| crystal | symmetry | case | method | remark | result |
|---|---|---|---|---|---|
| cubic ThO2(110)/rhombohedral BaSnF6(11-20) stack | - | - | ML-r2SCAN+rVV10 | this method failed a lab check | work of separation 0.82 J/m² |
| TiAlCo7Rh12 | P63/mmc | - | ML-DFT (r2SCAN) | - | bulk modulus 226 GPa |
| H26C18N8O9 | Cm | - | ML-r2SCAN+rVV10 | - | predicted band gap 2.80 eV |
| Ca4AgO5 | C2/m | (10-1) surface, from the bulk band edges | ML-DFT (r2SCAN) | - | ionization potential 3.98 eV |
| PdCu/AlN(0001) contact | - | - | ML-DFT (r2SCAN) | - | interface energy 2.01 J/m² |
| a-(ZnO)0.5(WO3)0.24(SiO2)0.18(GeO2)0.08 | - | - | ML-DFT (r2SCAN) | a learned potential made the glass | static dielectric constant 9.7 |
| Li2BaCeSe4 | P2/m | - | ML-DFT (r2SCAN) | - | electron effective mass 31 m_e |
| Ba3SrIr3Rh9O24 | C2/m | - | ML-r2SCAN, quasi-harmonic to first order | - | mean linear thermal expansion at 300 K by r2SCAN 7.1 10⁻⁶/K |
| orthorhombic Mo2C(010)/hexagonal AgAlO2(10-10) stack | - | - | ML-r2SCAN+rVV10 | this method failed a lab check | work of separation 2.20 J/m² |
| Ba3Pt2IrO9 | R-3m | - | ML-DFT (r2SCAN) | - | predicted band gap 0.10 eV |
| Mn5Al2Zn5Co2Ag | Pbam | neutral vacancy on the aluminum sublattice, Al-rich chemical potentials | ML-DFT (r2SCAN) | - | formation energy 1.94 eV |
| bilayer Ca3Cu2O4Br2 | - | - | ML-r2SCAN+rVV10 | this method failed a lab check | work of separation 0.301 J/m² |
| cubic ScNiSb(110)/SiC(110) [F-43m] stack | - | - | ML-r2SCAN+rVV10 | this method failed a lab check | work of separation 2.67 J/m² |
| Y2GaSi2Sn4Pt21 | P-4m2 | - | ML-DFT (r2SCAN) | - | plasma frequency 2.50 eV |
| Al3Lu4 | Pnnm | - | ML-DFT (r2SCAN) | - | formation energy -0.37 eV/atom |
| NaCoW2O8 | P2/c | - | ML-r2SCAN+U | without LO-TO splitting | highest zone-center phonon 960 cm-1 |
| CdBiSb | P21/m | - | ML-hybrid DFT (HSE06) | - | predicted band gap 0.00 eV |
| a-Ga7As27Se66 | - | - | ML-hybrid DFT (HSE06) | a learned potential made the glass | predicted gap without tail states 2.08 eV |
| ZnIn4Sb4S | R3m | neutral S vacancy, S-rich | ML-r2SCAN+rVV10 | - | formation energy 2.72 eV |
| Al0.9375Ga0.0625As0.375Sb0.625/In0.8125Ga0.1875As0.625Sb0.375 heterojunction grown on In0.375Ga0.625Sb(110) | - | - | ML-HSE06 + SOC | this method failed a lab check | hole barrier from the first layer into the second -0.15 eV |
| elemental bismuth (Bi) | R-3m | isolated Y solute atom | ML-r2SCAN+rVV10 | - | heat of solution from its element -0.85 eV |
| stannic selenide (SnSe2) | P-3m1 | (10-10) surface | ML-r2SCAN+rVV10 | - | surface energy 0.39 J/m2 |
| PdBi2/SnSe2 monolayer junction | - | - | ML-r2SCAN+rVV10 | - | unrelaxed work of separation 0.54 J/m² |
| In solute in Ti at 850 K | - | - | ML-DFT (r2SCAN) | - | free energy of segregation to grain boundaries -0.23 eV |
| GaPaBr6 | C2/m | - | ML-r2SCAN+rVV10 | - | predicted band gap 1.43 eV |
| Y solute in Ir at 750 K | - | - | ML-DFT (r2SCAN) | - | free energy of segregation to grain boundaries -1.45 eV |
| Pb(111) on ThO2(110) (fluorite structure) | - | - | ML-r2SCAN+rVV10 with HSE06 band edges | - | electron barrier 3.09 eV |
| BaAg2BiS4 | I-42m | - | ML-r2SCAN+rVV10 | - | formation energy -0.75 eV/atom |
| Mg2Sc12Sb2RhO | Fmm2 | - | ML-DFT (r2SCAN) | - | predicted band gap 0.00 eV |
| C16H8Cl2N6NiO4 | P-1 | - | ML-r2SCAN+rVV10 | - | electron effective mass 5.3 m_e |
| LaPrIn2Au2 | Pm-3m | - | ML-DFT (r2SCAN) | - | bulk modulus 72 GPa |
| amorphous Hf89Zn11 oxide | - | - | ML-DFT (r2SCAN) | a learned potential made the glass | static dielectric constant 19.0 |